Estimates, from a fitted model

# ML-estimated formation enthalpy [eV/atom]; ML-estimated volume per atom [Å³]; ML-estimated highest phonon frequency ω_max [wavenumbers]; ML-estimated thermal conductivity k [W/(m K)]; ML-estimated Debye θ [K]
Si₅Rh₂, -0.42 14.54 451 12.7 520
Ge2S3, -0.42 23.3 425 3.04 220
AgHg2 (space group Pbca), -0.04 21.0 138 45.3 130
Li15Al4, -0.10 18.17 399 23.9 380
cesium rhodium oxide (CsRhO₂), -1.2 20.6 713 3.97 220
europium strontium telluride (Eu₀.₈Sr₀.₂Te₁.₉₆₈), -1.3 31.9 158 3.25 170
lutetium monosilicide (LuSi), -0.9 19.83 353 26.1 350
niobium yttrium carbide (Nb₀.₂Y₀.₈C₀.₉₃), -0.63 15.12 782 11.4 530
Ge₂Rh, -0.41 15.90 270 15.2 340
H₂MoO₄, -1.5 11.37 2399 2.44 320
K₃BN₂, -0.59 19.65 1667 2.46 280
SiBi₂, 0.04 29.2 315 11.4 140
HoBrO, -3.3 19.86 517 3.44 230
BaNiV2O7 (space group P-1), -2.4 13.39 968 2.13 360
tellurium(IV) bromide (TeBr₄), -0.39 35.4 226 0.54 110
CrCo2F7, -2.6 11.79 607 2.75 430
aluminum thallium silver fluoride (AlTlAgF₅), -2.7 15.18 642 0.88 220
NaZnCl3, -1.7 24.3 319 1.03 200
potassium tantalum bromide (K₂TaBr₆), -1.6 32.1 223 0.53 120
ytterbium selenide (YbSe₁₃) (space group Fm3̄c, cubic), -0.26 28.2 283 0.86 150
Sm3Fe5O12, -2.6 12.23 718 4.81 500
Ni₃In₄ intermetallic, -0.22 17.10 222 56 290
cesium chromium sulfide (Cs₂CrS₄), -1.1 32.3 542 0.91 150
PO₂, -2.2 13.53 1339 5.0 350